tristrontium tellurate (Sr$_3$TeO$_6$) (space group R$\bar{3}$), Cl dopant on an O site (Cl$_\text{O}$)
functional: ML-r²SCAN with HSE06 band edges
remark: further charges may be stable
(0/+1) level relative to the valence band maximum: 3.51 eV

lead monoselenide (PbSe) (space group Fm$\bar{3}$m), La dopant on a Pb site (La$_\text{Pb}$)
functional: ML-DD-RSH-CAM
remark: further charges may be stable
(0/+1) level relative to the valence band maximum: 0.68 eV

Ca$_3$TeS$_2$ (space group Immm), Br dopant on a S site (Br$_\text{S}$)
functional: ML-r²SCAN with HSE06 band edges
remark: further charges may be stable
(0/+1) level relative to the valence band maximum: 2.36 eV

Ca3AlN3 (space group P21/c), P on N's site
functional: ML-r²SCAN with HSE06 band edges
remark: further charges may be stable
(0/+1) level relative to the valence band maximum: 0.68 eV

Ag$_2$BeGeS$_4$ (space group P2$_1$/m), vacant S site (Va$_\text{S}$)
functional: ML-r²SCAN with HSE06 band edges
remark: further charges may be stable
(0/+1) level relative to the valence band maximum: 0.46 eV

CH$_{10}$AlFN$_2$O$_6$P$_2$ (space group Cmcm), Se dopant on a F site (Se$_\text{F}$)
functional: ML-r²SCAN+rVV10 with HSE06 band edges
remark: further charges may be stable
(0/+1) level relative to the valence band maximum: 2.12 eV

B$_2$O$_2$S (space group Cm), O self-interstitial (O$_\text{i}$)
functional: ML-HSE06
remark: further charges may be stable
(0/+1) level relative to the valence band maximum: 0.37 eV

Sb$_2$AsS$_2$ (space group C2/m), F dopant on a S site (F$_\text{S}$)
functional: ML-r²SCAN+rVV10 with HSE06 band edges
remark: further charges may be stable
(0/+1) level relative to the valence band maximum: 0.62 eV

WO(P2O7) (space group C2/m), C on O's site
functional: ML-r²SCAN+rVV10 with HSE06 band edges
remark: further charges may be stable
(0/+1) level relative to the valence band maximum: 2.48 eV

Mg$_2$TaN$_3$ (space group C2/m), Mo dopant on a Ta site (Mo$_\text{Ta}$)
functional: ML-DD-RSH-CAM
remark: further charges may be stable
(0/+1) level relative to the valence band maximum: 1.37 eV

MgMoO$_4$·H$_2$O (space group P$\bar{1}$), F dopant on an O site (F$_\text{O}$)
functional: ML-r²SCAN with HSE06 band edges
remark: further charges may be stable
(0/+1) level relative to the valence band maximum: 4.09 eV

calcium carbodiimide (CaCN$_2$) (space group R$\bar{3}$m), Ca self-interstitial (Ca$_\text{i}$)
functional: ML-r²SCAN with HSE06 band edges
remark: further charges may be stable
(0/+1) level relative to the valence band maximum: 3.23 eV

GaBN2 (space group I-42d), N on Ga's site
functional: ML-DD-RSH-CAM
remark: further charges may be stable
(0/+1) level relative to the valence band maximum: 2.36 eV

YScPo$_3$ (space group C2/m), vacant Po site (Va$_\text{Po}$)
functional: ML-r²SCAN+rVV10 with HSE06 band edges
remark: further charges may be stable
(0/+1) level relative to the valence band maximum: 0.51 eV

CsSr$_4$YAs$_4$ (space group P2$_1$/c), antisite As on the Y sublattice (As$_\text{Y}$)
functional: ML-r²SCAN+rVV10 with HSE06 band edges
remark: further charges may be stable
(0/+1) level relative to the valence band maximum: 0.52 eV

Sn$_2$OAs$_2$ (space group P1), vacant O site (Va$_\text{O}$)
functional: ML-r²SCAN with HSE06 band edges
remark: further charges may be stable
(0/+1) level relative to the valence band maximum: 0.12 eV

SrNiF6 (space group R-3m), La on Sr's site
functional: ML-r²SCAN with HSE06 band edges
remark: further charges may be stable
(0/+1) level relative to the valence band maximum: 2.39 eV

Sr6V3AsO16 (space group P3221), O vacancy
functional: ML-HSE06
remark: further charges may be stable
(0/+1) level relative to the valence band maximum: 3.17 eV

indium(II) selenide (InSe) (space group R3m), Br dopant on a Se site (Br$_\text{Se}$)
functional: ML-HSE06
remark: further charges may be stable
(0/+1) level relative to the valence band maximum: 1.18 eV

AgLuSeS (space group Cc), Lu on Ag's site
functional: ML-r²SCAN+rVV10 with HSE06 band edges
remark: further charges may be stable
(0/+1) level relative to the valence band maximum: 1.96 eV

Bi$_2$Ge$_2$O$_7$ (space group C2/m), O self-interstitial (O$_\text{i}$)
functional: ML-r²SCAN with HSE06 band edges
remark: further charges may be stable
(0/+1) level relative to the valence band maximum: 0.38 eV

RaC$_2$O$_2$N$_2$ (space group R3c), vacant O site (Va$_\text{O}$)
functional: ML-HSE06
remark: further charges may be stable
(0/+1) level relative to the valence band maximum: 2.05 eV

keutschite (AgCu$_2$AsS$_4$), Pm dopant on a Cu site (Pm$_\text{Cu}$)
functional: ML-DD-RSH-CAM
remark: further charges may be stable; 4f levels left out
(0/+1) level relative to the valence band maximum: 1.08 eV

Zn$_2$(NO$_3$)(OH)$_3$ (space group P$\bar{6}$2m), Li interstitial defect (Li$_\text{i}$)
functional: ML-HSE06
remark: further charges may be stable
(0/+1) level relative to the valence band maximum: 3.19 eV

CuPt$_2$S$_4$ (space group P2/m), H interstitial defect (H$_\text{i}$)
functional: ML-HSE06
remark: further charges may be stable
(0/+1) level relative to the valence band maximum: 0.90 eV

MgCdO2 (space group Cm), interstitial H
functional: ML-HSE06
remark: further charges may be stable
(0/+1) level relative to the valence band maximum: 2.38 eV

Zn4P6N12S (space group I-43m), Al on Zn's site
functional: ML-r²SCAN with HSE06 band edges
remark: further charges may be stable
(0/+1) level relative to the valence band maximum: 5.06 eV

yttrium oxyorthosilicate (Y$_2$SiO$_5$) (space group P2$_1$/c), Cl dopant on an O site (Cl$_\text{O}$)
functional: ML-r²SCAN with HSE06 band edges
remark: further charges may be stable
(0/+1) level relative to the valence band maximum: 5.56 eV

caesium calcium fluoride (CsCaF$_3$) (space group Pnma), F self-interstitial (F$_\text{i}$)
functional: ML-DD-RSH-CAM
remark: further charges may be stable
(0/+1) level relative to the valence band maximum: 2.53 eV

Cu$_2$HgSiTe$_2$Se$_2$ (space group C2), Ru dopant on a Cu site (Ru$_\text{Cu}$)
functional: ML-HSE06
remark: further charges may be stable
(0/+1) level relative to the valence band maximum: 0.52 eV

LaMoO4Cl (space group Pc), O vacancy
functional: ML-DD-RSH-CAM
remark: further charges may be stable
(0/+1) level relative to the valence band maximum: 4.32 eV

ordered In$_{0.25}$Ga$_{0.75}$P (space group P$\bar{4}$3m), vacant P site (Va$_\text{P}$)
functional: ML-r²SCAN+rVV10 with HSE06 band edges
remark: further charges may be stable
(0/+1) level relative to the valence band maximum: 1.09 eV